Rough figures, taken from calculations and perturbed at random

Crystal; Space group; System; Functional; Remark; Result
GaAs; -; vacancy-As pair (V_Ga–As_Ga); approximate HSE06; "As_Ga–v_Ga(+1) can rearrange into a lower defect; As_Ga–v_Ga can rearrange into a lower defect; v_Ga can rearrange into a lower defect"; binding energy (positive if they attract) (As_Ga(+2) + v_Ga(-1) → As_Ga–v_Ga(+1)) 1.07 eV
diamond cubic Si; Fd-3m; Zn on Si's site next to interstitial C; approximate HSE06; "Zn_Si–C_i(0) can rearrange into a lower defect; Zn_Si–C_i(0) has rearranged away from the named sites; the host may rearrange around Zn_Si–C_i(0); Zn_Si–C_i can rearrange into a lower defect"; binding energy (positive if they attract) (between neutral defects) 1.67 eV
GaN; -; vacancy-Fe pair (V_N–Fe_Ga); approximate HSE06; -; binding energy (positive if they attract) (Fe_Ga(0) + v_N(+2) → Fe_Ga–v_N(+2)) 0.71 eV
rutile GeO2; P42/mnm; vacancy-vacancy pair (V_O–V_Ge); approximate HSE06; "v_Ge–v_O can rearrange into a lower defect; v_Ge can rearrange into a lower defect"; binding energy (positive if they attract) (Fermi level at mid-gap) 4.23 eV
3C-SiC; -; vacancy-N pair (V_Si–N_C); approximate HSE06; v_Si can rearrange into a lower defect; binding energy (positive if they attract) (between neutral defects) 2.57 eV
monoclinic Ga2O3; -; S-S pair (S_O–S_O); approximate HSE06; "S_O–S_O(+4) may not be converged; the host may rearrange around S_O–S_O(+4); S_O(+4) may not be converged; the host may rearrange around S_O(+4)"; binding energy (positive if they attract) (Fermi level at the host's own trapped hole's level) -4.45 eV
rhombohedral perovskite LaAlO3; -; Si-Si pair (Si_Al–Si_Al); approximate HSE06; -; binding energy (positive if they attract) (Si_Al(+1) + Si_Al(+1) → Si_Al–Si_Al(+2)) 0.09 eV
monoclinic HfO2; P21/c; N-S pair (N_i–S_O); approximate HSE06; "S_O–N_i(+6) may not be converged; S_O–N_i can rearrange into a lower defect; N_i can rearrange into a lower defect; a level of S_O–N_i may be missing"; binding energy (positive if they attract) (S_O(+4) + N_i(+2) → S_O–N_i(+6)) -0.74 eV
AlN; -; C-C pair (C_N–C_N); approximate HSE06; -; binding energy (positive if they attract) (C_N(-1) + C_N(-1) → C_N–C_N(-2)) -0.29 eV
monoclinic HfZrO4; Pc; vacancy-W pair (V_Zr–W_Hf), ordered alloy phase; approximate HSE06; "v_Zr(0) can rearrange into a lower defect; the host may rearrange around v_Zr(0); v_Zr can rearrange into a lower defect; a level of W_Hf–v_Zr may be missing"; binding energy (positive if they attract) (between neutral defects) 4.5 eV